Approximate values: calculated results with some random noise added.

In this work, the transition level above valence band (-2/-3) for the Si-Y pair (Si_Hf–Y_Hf) in baddeleyite-type hafnium oxide (remark: some electrons of Si_Hf–Y_Hf(-2) may be the host's own; some electrons of Si_Hf–Y_Hf(-3) may be the host's own) at the approximate HSE06 level is about 5.4 eV.
The entry for the F-Nb pair (F_O–Nb_Zr) in monoclinic zirconia records the approximate HSE06 transition level above valence band (+2/+1) as about 3.07 eV.
The approximate HSE06 number for the binding energy (positive if they attract) (between neutral defects) of the Cd-In pair (Cd_Ga–In_Ga) in wurtzite gallium nitride (P6₃mc) is about 0.30 eV.
The table lists the approximate r²SCAN+rVV10 with HSE06 band edges hole barrier for Pnma PdGe(011) on R-3m RbDyO2(0001) (remark: this method failed a lab check: a barrier's change between two metals on one substrate; 4f levels left out) as about 0.1 eV.
For the Sr-Ti pair (Sr_Hf–Ti_Hf) in m-hafnium oxide, the metastable transition level below conduction band (-1/-2) expected from approximate HSE06 is about 4.7 eV.
We consider MgSb₂O₆ (001) with an Ag₂BaSnSe₄ (001) overlayer, for which the approximate r²SCAN+rVV10 with HSE06 band edges conduction offset (film less substrate) is about 0.7 eV.
If you need the hole barrier for Ti₂Pd deposited on AlSb (110) (remark: this method failed its lab check), approximate r²SCAN with HSE06 band edges gives 0.6 eV.
Result for S solute in Ni at 550 K, approximate r2SCAN level, segregation energy at the deepest site: about -1.69 eV.
According to approximate HSE06, the segregation energy (from the interior of Si) for O as an interstitial at the interface of Ge on Si(110) (1.59×10¹⁴ per cm²) equals 0.0 eV.
At the approximate r2SCAN level, the segregation energy (from the interior of Si) for arsenic occupying Ge or Si lattice sites at the interface of Si₀.₅Ge₀.₅ on (110)-oriented silicon (1.19×10¹⁴ per cm²) (remark: the alloy is an ordered stand-in) is 0.00 eV.
Here the segregation energy (from the interior of Si0.5Ge0.5) for thallium occupying Ge or Si lattice sites at the interface of Si₀.₅Ge₀.₅ on (111)-oriented silicon (1.95×10¹⁴ per cm²) (remark: the alloy is an ordered stand-in) is given by approximate r2SCAN as 0.04 eV.
